Surrogate-model predictions

{"compound": "HoHg (110)/CuBSe2 (103) stack", "method": "ML-predicted r²SCAN+rVV10", "remark": "this method failed a lab check: work of separation", "work of separation [J/m²]": 2}
{"compound": "R-3m LaCuO2(01-12) on P-3m1 SnS2(0001)", "method": "ML-predicted r²SCAN+rVV10", "work of separation [J/m²]": 0.6}
{"compound": "Pm-3m LuPd(100) on Pnma Co2Si(001)", "method": "ML-predicted r²SCAN+rVV10", "work of separation [J/m²]": 3.7}
{"compound": "CoAl(110) on LiGaO2(100) (β-NaFeO2 structure)", "method": "ML-predicted r²SCAN+rVV10", "remark": "this method failed a lab check: a work of adhesion's change between two substrates", "work of separation [J/m²]": 2}